{"compound": "Sr2Ni5Te2Pd5", "space_group": "No. 8", "method": "ML-DFT (r2SCAN)", "bulk resistivity at room temperature [μΩ·cm]": 51}
{"compound": "amorphous Hf46In42Ga12 oxide", "method": "ML-r²SCAN+rVV10", "remark": "a learned potential made the glass", "modulus of elasticity [GPa]": 124}
{"compound": "Y2Rh3Zn", "space_group": "P63/mmc", "method": "ML-DFT (r2SCAN)", "Drude plasma frequency [eV]": 3.44}
{"compound": "MgAu2Ga3", "space_group": "No. 6", "method": "ML-DFT (r2SCAN)", "shear modulus of elasticity [GPa]": 23.4}
{"compound": "cadmium(II) telluride (CdTe)", "space_group": "No. 186", "system": "chromium atom occupying a cadmium lattice site (Cr_Cd)", "method": "ML-hybrid DFT (HSE06)", "remark": "further charges may be stable", "trap level Et − Ev (0/-) [eV]": 1.27}
{"compound": "interface of InxAl1−xAs (x = 0.875) with AlAs1−xSbx (x = 0.75) on a (001) InP0.75Sb0.25 substrate", "method": "ML-HSE06+SOC", "remark": "this method failed a lab check", "barrier height for electrons going from In0.875Al0.125As to AlAs0.25Sb0.75 [eV]": 1.08}
{"compound": "interface of In0.4375Al0.5625As0.5625P0.4375 with CdS1−xTex (x = 0.0625) on a (110) InP substrate", "method": "ML-HSE06+SOC", "remark": "this method failed a lab check", "barrier height for holes going from In0.4375Al0.5625As0.5625P0.4375 to CdS0.9375Te0.0625 [eV]": 0.77}
{"compound": "Sr8Bi5Se", "space_group": "No. 82", "method": "ML-r²SCAN+rVV10", "formation energy [eV atom⁻¹]": -1.27}
{"compound": "Fm-3m RbCl(100) on R3m BaTiO3(11-20), lattice match 2", "method": "ML-r²SCAN+rVV10 with HSE06 band edges", "barrier height for holes going from RbCl to BaTiO3 [eV]": -0.97}
{"compound": "ordered Rb0.5K1.5ZnPb", "space_group": "No. 6", "method": "ML-DFT (r2SCAN)", "remark": "without LO-TO splitting", "highest optical phonon frequency at Γ [cm^-1]": 212}
{"compound": "amorphous B50Si31Ge19 oxide", "method": "ML-r²SCAN with HSE06's shift", "remark": "a learned potential made the glass; this method failed a lab check", "estimated Eg (Tauc) [eV]": 6.44}
{"compound": "interface of In0.5625Al0.3125Ga0.125As with InxGa1−xAs (x = 0.6875) on a (001) Al0.6875Ga0.3125As substrate", "method": "ML-HSE06+SOC", "remark": "this method failed a lab check", "barrier height for holes going from In0.5625Al0.3125Ga0.125As to In0.6875Ga0.3125As [eV]": -0.21}
{"compound": "yttrium titanium tantalum oxide (YTiTaO6)", "space_group": "No. 149", "method": "ML-PBE0", "formation energy [eV atom⁻¹]": -3.35}
{"compound": "TeIr3Pt3", "space_group": "Immm", "method": "ML-DFT (r2SCAN)", "remark": "without LO-TO splitting", "highest optical phonon frequency at Γ [cm^-1]": 210}
{"compound": "Mg2NiIn", "space_group": "No. 123", "method": "ML-DFT (r2SCAN)", "Drude plasma frequency [eV]": 6.84}
{"compound": "amorphous In38Ge32Sb23Zn7 oxide", "method": "ML-r²SCAN+rVV10", "remark": "a learned potential made the glass", "material density [g/cm^3]": 5.85}
{"compound": "P3121 Te(10-10) on Pnma LaGaO3(001)", "method": "ML-r²SCAN+rVV10 with HSE06 band edges", "barrier height for holes going from Te to LaGaO3 [eV]": 2.72}
{"compound": "Te72Ge20Sn8 glass", "method": "ML-r²SCAN with HSE06's shift", "remark": "a learned potential made the glass; this method failed a lab check", "estimated Eg (Tauc) [eV]": 0.40}
{"compound": "Sr3YAl8", "space_group": "No. 156", "method": "ML-DFT (r2SCAN)", "Drude plasma frequency [eV]": 4.05}
{"compound": "amorphous Hf92Se8 oxide", "method": "ML-r²SCAN with HSE06's shift", "remark": "a learned potential made the glass; this method failed a lab check", "estimated Eg (Tauc) [eV]": 4.99}
{"compound": "NaMoO(PO4)", "space_group": "C2/c", "method": "ML-HSE06, on the structure from r²SCAN+U", "electronic dielectric constant": 5.18}
{"compound": "MgIn2Se2S2", "space_group": "No. 74", "method": "ML-r²SCAN+rVV10", "mh* [m₀]": 0.89}
{"compound": "RaCa5O6", "space_group": "P21", "method": "ML-DFT (r2SCAN)", "estimated band-gap energy [eV]": 3.36}
{"compound": "Ba9La2Nb2Pd2O21", "space_group": "No. 160", "method": "ML-hybrid DFT (HSE06)", "estimated band-gap energy [eV]": 3.39}